MoB₂ (P6/mmm, no. 191), B vacancy hopping, path: the easiest
functional: ML-r2SCAN on a learned potential's paths
diffusion energy barrier: 1.14 eV

Nd₃YO₆ (Ia3̄, no. 206), O vacancy hopping, ion charge: -2, path: the easiest
functional: ML-r2SCAN on a learned potential's paths
diffusion energy barrier: 0.88 eV

Sr₃In₂O₆ (I4/mmm, no. 139), O vacancy hopping, ion charge: -2, path: the easiest
functional: ML-r2SCAN on a learned potential's paths
diffusion energy barrier: 0.47 eV

PaHfC₂ (Fd3̄m, no. 227), Hf vacancy hopping, path: the easiest
functional: ML-r2SCAN on a learned potential's paths
diffusion energy barrier: 3.74 eV

SrNbO3 (Pm-3m), O migration by the interstitial mechanism, path: the easiest
functional: ML-r2SCAN on a learned potential's paths
diffusion energy barrier: 0.58 eV

CdAlAsSe (R3m), As migration by the vacancy mechanism, charge: 1, path: the easiest
functional: ML-HSE06 on a learned potential's paths
diffusion energy barrier: 1.71 eV

CdInGaO₄ (R3m, no. 160), Cdᵢ diffusion, ion charge: 2, path: the easiest
functional: ML-r2SCAN on a learned potential's paths
diffusion energy barrier: 0.32 eV

K2CaCdBi2 (Ibam), Bi migration by the vacancy mechanism, charge: -3, path: the easiest
functional: ML-r2SCAN+rVV10 on a learned potential's paths
diffusion energy barrier: 1.15 eV

LuInO₃ (P6₃cm, no. 185), Lu vacancy hopping, ion charge: 3, path: the easiest
functional: ML-r2SCAN on a learned potential's paths
diffusion energy barrier: 2.86 eV

CaLaCuTe₂S (Cmcm, no. 63), Cuᵢ diffusion, ion charge: 1, path: the easiest
functional: ML-r2SCAN on a learned potential's paths
diffusion energy barrier: 0.27 eV

BaScO(BO₃) (Pnma, no. 62), Baᵢ diffusion, ion charge: 2, path: the easiest
functional: ML-r2SCAN on a learned potential's paths
diffusion energy barrier: 0.49 eV

Zn3MoN4 (Pmn21), Zn migration by the interstitial mechanism, charge: 2, path: the easiest
functional: ML-r2SCAN on a learned potential's paths
diffusion energy barrier: 0.29 eV

Cr₂Pd₆Sc (Fmmm, no. 69), Pd vacancy hopping, path: the easiest
functional: ML-r2SCAN on a learned potential's paths
diffusion energy barrier: 0.94 eV

Li2V2SeS3 (P3m1), S migration by the interstitial mechanism, path: the easiest
functional: ML-HSE06 on a learned potential's paths
diffusion energy barrier: 0.40 eV

ThTe₂O₆ (Pbcn, no. 60), O vacancy hopping, ion charge: -2, path: the easiest
functional: ML-r2SCAN on a learned potential's paths
diffusion energy barrier: 0.58 eV

Zn3BeS4 (I-42m), Be migration by the interstitial mechanism, charge: 2, path: the easiest
functional: ML-r2SCAN on a learned potential's paths
diffusion energy barrier: 1.01 eV

Pr₄Ga₉Co₄Ge₃ (Fddd, no. 70), Ga vacancy hopping, path: the easiest
functional: ML-r2SCAN on a learned potential's paths
diffusion energy barrier: 0.88 eV

Mg₅Sn₂ (Ibam, no. 72), Mgᵢ diffusion, path: the easiest
functional: ML-r2SCAN on a learned potential's paths
diffusion energy barrier: 0.15 eV

BaInO(BO3) (Pnma), Ba migration by the interstitial mechanism, charge: 2, path: the easiest
functional: ML-HSE06 on a learned potential's paths
diffusion energy barrier: 0.34 eV

rhombohedral perovskite HgTiO₃ (R3c, no. 161), Hg vacancy hopping, ion charge: 2, path: the easiest
functional: ML-r2SCAN on a learned potential's paths
diffusion energy barrier: 1.63 eV

KMn₂O(PO₄)₂ (C2, no. 5), K vacancy hopping, ion charge: 2, path: the easiest
functional: ML-r2SCAN+U on a learned potential's paths
diffusion energy barrier: 1.23 eV

Na₃Sc (Pm3̄m, no. 221), Na vacancy hopping, ion charge: 1, path: the easiest
functional: ML-HSE06 on a learned potential's paths
diffusion energy barrier: 0.11 eV

PrSmTaNbO8 (R-3m), O migration by the vacancy mechanism, charge: -2, path: the easiest
functional: ML-HSE06 on a learned potential's paths
diffusion energy barrier: 0.54 eV

LiMg₂AlTe₄ (I4̄2m, no. 121), Li vacancy hopping, ion charge: 1, path: the easiest
functional: ML-HSE06 on a learned potential's paths
diffusion energy barrier: 0.76 eV

La₅CuBi₃ (P6₃/mcm, no. 193), La vacancy hopping, path: the easiest
functional: ML-r2SCAN+rVV10 on a learned potential's paths
diffusion energy barrier: 0.88 eV

LaBi₃TeO₈ (Cm, no. 8), Bi vacancy hopping, ion charge: 3, path: the easiest
functional: ML-HSE06 on a learned potential's paths
diffusion energy barrier: 1.51 eV

ordered Ba₀.₂Sr₀.₈O (C2/m, no. 12), Ba vacancy hopping, ion charge: 2, path: the easiest
functional: ML-HSE06 on a learned potential's paths
diffusion energy barrier: 1.65 eV

Ca₃MgMn₂AsP₃ (C2/m, no. 12), Ca vacancy hopping, ion charge: 2, path: the easiest
functional: ML-r2SCAN on a learned potential's paths
diffusion energy barrier: 0.97 eV

CsK₂SnTe₃ (P2₁/c, no. 14), Cs vacancy hopping, ion charge: 1, path: the easiest
functional: ML-HSE06 on a learned potential's paths
diffusion energy barrier: 0.50 eV

ScNi₅Si (P4/mmm, no. 123), Niᵢ diffusion, path: the easiest
functional: ML-r2SCAN on a learned potential's paths
diffusion energy barrier: 0.47 eV

Ti₃Rh₂Zn (P4/mmm, no. 123), Zn vacancy hopping, path: the easiest
functional: ML-r2SCAN on a learned potential's paths
diffusion energy barrier: 1.04 eV

Cr₄Cu₅ (I4/mmm, no. 139), Cuᵢ diffusion, path: the easiest
functional: ML-r2SCAN on a learned potential's paths
diffusion energy barrier: 0.16 eV